Surrogate-model predictions

ML-predicted HSE06 predicts that the (Ti_Si + C_Si) complex in 4H-carborundum (remark: shallow levels aren't counted) has a transition level ε(0/-1) measured from the VBM of 2.83 eV.
ML-HSE06 predicts that Sr on Hf's site next to interstitial Fe in HfO2 (Pca21) has a binding energy of the complex (Sr_Hf[-2] + Feᵢ[0] → (Sr_Hf-Feᵢ)[-2], positive = bound) of 0.35 eV.